Learned estimates of DFT results for materials that may not exist (not first-principles results).

H in an interstitial position (Hᵢ) in orthorhombic SnHfO₄ [Cmmm, no. 65] was studied in ML-r2SCAN with HSE06 band edges (remark: further charges may be stable), where its donor level (+/0) above E_v equals 3.98 eV.
Within an ML model of a dielectric-dependent hybrid + spin-orbit coupling, the Ba₀.₅Sr₀.₅Hf₀.₅Sn₀.₅O₃/CaSnO₃ interface, (001) orientation, at the in-plane lattice constant of Ba₀.₅Pb₀.₅Zr₀.₅Ge₀.₅O₃ (remark: this method failed a lab check) is found to have a conduction band step from Ba₀.₅Sr₀.₅Hf₀.₅Sn₀.₅O₃ to CaSnO₃ of -2.39 eV.
2L-Ni₂AgF₁₂ was studied in ML-r2SCAN+rVV10 (remark: this method failed a lab check), where its work of adhesion equals 0.309 J/m^2.
the (010) monoclinic Zn₃Cs₈TeO₆F₈ surface [P2/c, no. 13] (from the bulk band edges) was studied in ML-HSE06, where its ionization potential (IP) equals 4.41 eV.
orthorhombic PdDyNb [Pmmn, no. 59] was studied in ML-r2SCAN, where its formation energy from the elements equals -0.43 eV per atom.
triclinic Ca₂Sr₃Br₁₀F₄₀ [P-1, no. 2] was studied in ML-r2SCAN+rVV10, where its effective mass (holes) equals 21.7 m0.
Cd5MoAu [R3] was studied in ML-r2SCAN, where its ρ(300 K) equals 31.3 μΩ·cm.
Within ML-r2SCAN+rVV10 with HSE06 band edges, the Ca₂N–ML WSSe (S side down) interface (remark: this method failed a lab check) is found to have an electron barrier height of 0.49 eV.
Within ML-r2SCAN, an amorphous SiO₂/HfO₂ gate stack with 50% La–50% Tl oxide dipole layer (remark: a learned potential made the glass; this method failed a lab check; the HfO2 is largely crystalline) is found to have a V_th shift of -0.916 V.
LaGaO₃ (010) covered by Bi (0001) was studied in ML-r2SCAN+rVV10 with HSE06 band edges, where its electron barrier height equals 2.45 eV.
Within ML-r2SCAN+rVV10, Sr₂TiO₄ (001) covered by Au (111) (remark: this method failed a lab check) is found to have an interfacial work of separation of 0.82 J/m^2.
Within ML-vdW-DF-cx, the (101) monoclinic MnTe₃ surface [P2₁/m, no. 11] is found to have an E_vac − E_F of 4.86 eV.
Within ML-PBEsol+U, Sr3ZnIrO6 [C2/c] is found to have an electronic contribution to the dielectric constant of 5.96.
monoclinic NaMgSiSbWO₉ [C2/c, no. 15] was studied in ML-r2SCAN+rVV10, where its K_0 equals 104 GPa.
Within ML-r2SCAN+U, triclinic V₂IrCrCd₄O₁₂ [P-1, no. 2] (remark: without LO-TO splitting) is found to have a maximum zone-center phonon frequency (no LO-TO splitting) of 790 cm^-1.
Within ML-r2SCAN+rVV10 with HSE06 band edges, C2/c Y2MoO6(100) on P42/mnm SnO2(110) is found to have a valence band step from SnO₂ to Y₂MoO₆ of 0.88 eV.
IrPt on amorphous HfSiO4 was studied in ML-r2SCAN (remark: a learned potential made the glass), where its ideal work of separation with unrelaxed surfaces equals 0.74 J/m^2.
monoclinic BaTe₄ [C2/m, no. 12] was studied in ML-r2SCAN, where its Drude plasma energy ħΩ_p equals 3.82 eV.
Within ML-r2SCAN+rVV10 with HSE06 band edges, a Pb (111)/SrMoO₄ (001) Schottky contact (remark: this method failed a lab check) is found to have an electron barrier height of 0.67 eV.
rhombohedral HgBaTeS [R3m, no. 160] was studied in ML-r2SCAN+rVV10, where its CBM effective mass equals 0.178 m0.
Within ML-r2SCAN+rVV10, the (10-14) trigonal Mn₃Al₂ surface [P-3m1, no. 164] is found to have an E_vac − E_F of 4.20 eV.
Within ML-r2SCAN+rVV10, Li2Mg4Ga2Sb2TeS13 [P-1] is found to have an effective mass (holes) of 2.46 m0.
monoclinic Mo₃GaO₆ [C2/m, no. 12] was studied in ML-r2SCAN, where its K_0 equals 137 GPa.
the (01-1) triclinic C₁₆H₂₃NO₈ surface [P1, no. 1] was studied in ML-r2SCAN, where its ionization potential (IP) equals 5.61 eV.